Values estimated by a neural network for materials that may not exist (not first-principles results)

1. film of Nb(110) on GdInO3(10-10): ML-r2SCAN+rVV10 with HSE06 band edges (remark: this method failed a lab check; 4f levels left out) n-type SBH 0.20 eV
2. amorphous W0.63Al0.37: ML-r2SCAN meta-GGA (remark: a learned potential made the glass) density (d) 13.29 g/cm3
3. GaAs/In0.0625Ga0.9375P0.625Sb0.375 heterostructure on InP(001): ML-HSE06+SOC (remark: this method failed a lab check) valence band offset of the first layer with respect to the second layer -0.11 eV
4. Pm-3m Ti3AlC(111) on Pmn21 Al3AsS4(110): ML-r2SCAN+rVV10 (remark: this method failed a lab check) work of separation 2.32 J m-2
5. tetragonal ordered SnTe0.2S0.8(100) (I4), from the bulk band edges: ML-r2SCAN+rVV10 VBM depth below vacuum 4.38 eV
6. Pt(111)–scheelite-type HfGeO4(001) interface: ML-r2SCAN+rVV10 with HSE06 band edges n-type SBH 2.47 eV
7. orthorhombic Ce3CuSnS7 (Pna21): ML-HSE06 hybrid DFT estimated band gap 2.53 eV
8. TiNb2S6 (Pnnm): ML-vdW-DF3-opt2 formation energy from the elements -1.21 eV per atom